Surrogate-model predictions

## wurtzite ZnO, Ti substituting Zn and migrating via a Zn vacancy with charge 0
ML-r2SCAN results
migration energy: 1.5 eV

## YF3, mobile interstitial Ga in the +3 charge state, orthorhombic
ML-predicted r2SCAN results
hopping barrier for long-range diffusion: 1.63 eV